Machine-learning estimates, not calculations

Within ML-HSE06, a complex of a La_Hf substitution and Re on the Hf site in m-HfO2 is found to have a binding energy for La_Hf(-1) + Re_Hf(-1) → La_Hf–Re_Hf(-2) of 0.08 eV.